formula & space group & theory & ρ(300 K) [μΩ-cm] \\
\hline
Au$_{3}$BaCs & Cmcm, No. 63 & ML-r²SCAN & 37.7 \\